Estimates for ideal, clean interfaces

P213 PdGa(110) on Fm-3m MgO(100) by ML-predicted r2SCAN+rVV10 (remark: this method failed a lab check: work of separation) → ideal work of separation 0.6 J/m²
CaH2(001) (Pnma)/FeAs2(001) (Pnnm) by ML-predicted r2SCAN+rVV10 → ideal work of separation 1.4 J/m²
TiN(001)–MoC(10−10) (tungsten carbide type) interface by ML-predicted r2SCAN+rVV10 (remark: this method has passed no lab check, and failed one on pairs that react) → ideal work of separation 2.3 J/m²
Re(0001)–VSi-terminated V3Si(001) (A15 type) interface by ML-predicted r2SCAN+rVV10 (remark: this method has passed no lab check, and failed one on pairs that react) → ideal work of separation 5.5 J/m²
HoS(100) (Fm-3m)/Cu2SnTe3(010) (Imm2) by ML-predicted r2SCAN+rVV10 → ideal work of separation 0.8 J/m²
Ru(10-11) (P63/mmc)/Ta(100) (Im-3m) by ML-predicted r2SCAN+rVV10 → ideal work of separation 5.3 J/m²
PtIn2(111) (Fm-3m)/Li2CeN2(0001) (P-3m1) by ML-predicted r2SCAN+rVV10 (remark: this method failed a lab check: work of separation) → ideal work of separation 0.8 J/m²
Be(0001)–Zr-terminated SrZrO3(101) (orthorhombic perovskite type) interface by ML-predicted r2SCAN+rVV10 (remark: this method failed a lab check: a work of adhesion's change between two substrates) → ideal work of separation 1.3 J/m²
Ti4O5(100) (I4/m)/TaS2(0001) (P63/mmc) by ML-predicted r2SCAN+rVV10 → ideal work of separation 2 J/m²
Cu3Au(111)–Sn-terminated Ti2SnC(0001) (211 MAX type) interface by ML-predicted r2SCAN+rVV10 (remark: this method has passed no lab check, and failed one on pairs that react) → ideal work of separation 2.4 J/m²
LaSb(100) (Fm-3m)/Na(100) (Im-3m) by ML-predicted r2SCAN+rVV10 → ideal work of separation 0.5 J/m²
CdS(0001)A (P63mc)/MoS2(0001) (R3m) by ML-predicted r2SCAN+rVV10 → ideal work of separation 0.3 J/m²
NiAs(10-10) (P63/mmc)/TaSb2(20-1) (C2/m) by ML-predicted r2SCAN+rVV10 → ideal work of separation 1.3 J/m²
TaB2(0001) (P6/mmm)/Ba2CaWO6(101) (I4/m) by ML-predicted r2SCAN+rVV10 (remark: this method failed a lab check: work of separation) → ideal work of separation 1 J/m²
Cu(111) (Fm-3m)/SrCaSi(100) (Pnma) by ML-predicted r2SCAN+rVV10 (remark: this method failed a lab check: work of separation) → ideal work of separation 1.4 J/m²
TaIr3(100) (Pm-3m)/ZnSe(110) (F-43m) by ML-predicted r2SCAN+rVV10 (remark: this method failed a lab check: work of separation) → ideal work of separation 2.2 J/m²
CuAl2(110) (I4/mcm)/BaNb7O9(001) (P4/mmm) by ML-predicted r2SCAN+rVV10 → ideal work of separation 1.2 J/m²
Sc2C(01-11) (P-3m1)/Ni5Ge3(110) (C2) by ML-predicted r2SCAN+rVV10 → ideal work of separation 3 J/m²
PtO2(010) (Pnnm)/ZrS2(0001) (P-3m1) by ML-predicted r2SCAN+rVV10 → ideal work of separation 1 J/m²
AuSn(10-11) (P63/mmc)/PtSe2(0001) (P-3m1) by ML-predicted r2SCAN+rVV10 → ideal work of separation 0.6 J/m²
Pd3Sn(111) (Pm-3m)/Mg2Sn(110) (Fm-3m) by ML-predicted r2SCAN+rVV10 (remark: this method failed a lab check: work of separation) → ideal work of separation 1.9 J/m²
P63/mmc Mg(0001) on Fd-3m YIr2(110) by ML-predicted r2SCAN+rVV10 → ideal work of separation 3.1 J/m²
DyH2(111) (Fm-3m)/BaMg2P2(0001) (P-3m1) by ML-predicted r2SCAN+rVV10 (remark: this method failed a lab check: work of separation) → ideal work of separation 0.9 J/m²
TiAlN2(110) (P4/mmm) [rock salt (100)]/Ni3Se2(01-12) (R32) by ML-predicted r2SCAN+rVV10 → ideal work of separation 0.9 J/m²
P63/mmc Mo2GaC(0001) on P-3m1 SnSe2(0001) by ML-predicted r2SCAN+rVV10 (remark: this method failed a lab check: work of separation) → ideal work of separation 3.5 J/m²
W2B(211) (I4/mcm)/SiC(110) (F-43m) by ML-predicted r2SCAN+rVV10 (remark: this method failed a lab check: work of separation) → ideal work of separation 4 J/m²
Hf2Te(001) (C2/m)/BaO2(001) (I4/mmm) by ML-predicted r2SCAN+rVV10 (remark: this method failed a lab check: work of separation) → ideal work of separation 2.4 J/m²
ErMg(110) (Pm-3m)/LiTl(100) (Pm-3m) by ML-predicted r2SCAN+rVV10 → ideal work of separation 1.7 J/m²
TaIr3(100) (Pm-3m)/Er2O2Se(01-11) (P-3m1) by ML-predicted r2SCAN+rVV10 (remark: this method failed a lab check: work of separation) → ideal work of separation 2.1 J/m²
Ru(0001)–SrSnO3(001) (orthorhombic perovskite type) interface by ML-predicted r2SCAN+rVV10 (remark: this method failed a lab check: a work of adhesion's change between two substrates) → ideal work of separation 2.2 J/m²
LaPd3(100) (Pm-3m)/YSe(100) (Fm-3m) by ML-predicted r2SCAN+rVV10 → ideal work of separation 2.6 J/m²
TaB(111) (Cmcm)/GaO2H(100) (Pnma) by ML-predicted r2SCAN+rVV10 (remark: this method failed a lab check: work of separation) → ideal work of separation 1.4 J/m²